Approximate values from a learned model for real and hypothetical materials (not calculations)

| Crystal | Space group | System | Method | Formation energy [eV] |
|---|---|---|---|---|
| Bi3OMo3 | P63/m, no. 176 | neutral point defect V_Bi, Bi-rich conditions | ML-r²SCAN+rVV10 | 1.4 |